These calculated values have been blurred a little, so none is exact

## ZB gallium(III) arsenide, hydrogen interstitial complexed with a silicon atom occupying a gallium lattice site
approximate HSE06 results
binding energy (positive if they attract) (Si_Ga(+1) + H_i(+1) → Si_Ga–H_i(+2)): -0.2 eV